A fitted model's guesses for known or invented materials (not simulated directly)

ML-r2SCAN+rVV10 gives bilayer FeCoSe4 (remark: this method failed a lab check) a reversible work of separation per unit interface area of 0.567 J/m^2.
ML-r2SCAN with hybrid band edges predicts that the amorphous Ga₀.₈Sr₀.₂O₁.₄/InAs heterojunction (remark: a learned potential made the glass; this method failed a lab check) has an electron injection barrier of 1.75 eV.
ML-r2SCAN+rVV10, quasi-harmonic to first order gives Zr₆HgAl₆C₉Sb₂ (R3̄m, #166) an average linear CTE at 300 K (r2SCAN) of 7.0 ppm/°C.
ML-DD-RSH-CAM predicts that a silicon vacancy in CaSiAs₂S₆ (R3̄, #148) (remark: further charges may be stable) has an acceptor ionization energy (0/-1) of 1.85 eV.